# ML estimates for known or invented materials (not first-principles results)

amorphous Hf63B30Zr7 oxide by ML-r2SCAN+rVV10 (remark: a learned potential made the glass) → modulus of elasticity 125 GPa